Estimated by a model fitted to DFT

When IrO2 (110) on top of TaB (010) is calculated with ML-estimated r²SCAN+rVV10, the work of separation per unit area is 5.26 J/m².

We ran ML-estimated r²SCAN+rVV10 on I4/mmm WSi2(101) on P-31m BaSb2O6(11-20) (remark: this method failed a lab check: work of separation) and found that its work of separation per unit area is 2.41 J/m².

We ran ML-estimated r²SCAN+rVV10 on HfSe3 (10-1) on top of cubic HfO2 (110) and found that its work of separation per unit area is 0.92 J/m².

We ran ML-estimated r²SCAN+rVV10 on P-6m2 MoP(0001) on I-42d MgGeP2(110) (remark: this method failed a lab check: work of separation) and found that its work of separation per unit area is 3.64 J/m².

When C2/m Pt3Si(11-1) on P63/mmc Nb2GaC(0001) is calculated with ML-estimated r²SCAN+rVV10, the work of separation per unit area is 5.35 J/m².

We ran ML-estimated r²SCAN+rVV10 on R-3c NdAlO3(10-14) on P2/c ScNbO4(110) and found that its work of separation per unit area is 2.14 J/m².

When a TiAl (101) coating on LaPO4 (001) (monazite structure) is calculated with ML-estimated r²SCAN+rVV10 (remark: this method failed a lab check: a work of adhesion's change between two substrates), the interface separation energy is 1.15 J/m².

We ran ML-estimated r²SCAN+rVV10 on R-3m MgAl2Se4(0001) on F-43m ZnS(111)B and found that its work of separation per unit area is 0.25 J/m².

When NbAs (001) on top of MgTe2 (100) is calculated with ML-estimated r²SCAN+rVV10 (remark: this method failed a lab check: work of separation), the work of separation per unit area is 1.98 J/m².

We ran ML-estimated r²SCAN+rVV10 on Bi2GeO5 (110) on top of K3OI (100) and found that its work of separation per unit area is 1.58 J/m².

When Pm-3n Cr3Si(111) on P-3m1 TiTe2(0001) is calculated with ML-estimated r²SCAN+rVV10, the work of separation per unit area is 2.12 J/m².

When YAlO3 (100) on top of Sr3BiN (110) is calculated with ML-estimated r²SCAN+rVV10, the work of separation per unit area is 1.09 J/m².

We ran ML-estimated r²SCAN+rVV10 on NbRu (111) on top of LaPd3 (111) and found that its work of separation per unit area is 3.32 J/m².

We ran ML-estimated r²SCAN+rVV10 on MoSi2 (110) on top of Co2Al9 (101) and found that its work of separation per unit area is 3.16 J/m².

We ran ML-estimated r²SCAN+rVV10 on Mo (110) on top of ZrSi2 (001) and found that its work of separation per unit area is 4.12 J/m².

When P-6m2 MoC(10-10) on Fd-3m Ti2C(110) is calculated with ML-estimated r²SCAN+rVV10, the work of separation per unit area is 4.44 J/m².